Q: What does ML-HSE06, on the structure from r²SCAN give for Rb₂Na₂Ce₃HgSbO₁₁ (R3c)?
A: The high-frequency dielectric constant (HSE06) is 3.83.